Machine-learning estimates, not calculations

compound, method, remark, work of separation [J/m²]
R-3m KLaTe2(10-14) on Fddd RuGa2(111), estimated r²SCAN+rVV10, -, 0.7
film of TbAs(100) on WN(10-10), estimated r²SCAN+rVV10, -, 1.3
film of Ta3AlC2(0001) on TaSi2(0001), estimated r²SCAN+rVV10, -, 5.2
film of Co2MnSi(110) on Sr3Sn2O7(100), estimated r²SCAN+rVV10, this method failed a lab check: work of separation, 0.8
film of cubic C(111) on GaP(111)B, estimated r²SCAN+rVV10, -, 3.8
Fd-3m LiGa(110) on P63/mcm Y5Si3(10-10), estimated r²SCAN+rVV10, -, 1.9
Cr(110) deposited on LaScO3(010) (orthorhombic perovskite structure), estimated r²SCAN+rVV10, this method failed a lab check: a work of adhesion's change between two substrates, 1.7
film of NiB(110) on Sr2TiO4(001), estimated r²SCAN+rVV10, this method failed a lab check: work of separation, 1.7
film of Nb3Au(100) on CrB(010), estimated r²SCAN+rVV10, -, 4.7
film of Co2Si(001) on HfSi2(010), estimated r²SCAN+rVV10, -, 4.7
film of TiO(20-1) on YGe3(001), estimated r²SCAN+rVV10, -, 1.9
film of PbF2(111) on cubic CdSe(111)A, estimated r²SCAN+rVV10, -, 0.7
film of Mo(110) on NbRuSb(110), estimated r²SCAN+rVV10, this method failed a lab check: work of separation, 4.6
P213 CoSi(111) on F-43m BP(111)B, estimated r²SCAN+rVV10, this method failed a lab check: work of separation, 3.3
Pm-3n W(100) on Cmcm CrB(010), estimated r²SCAN+rVV10, -, 5.9
Pt(001) on S-ended Ti2SC(0001) (211 MAX structure), estimated r²SCAN+rVV10, "this method has passed no lab check, and failed one on pairs that react", 2.3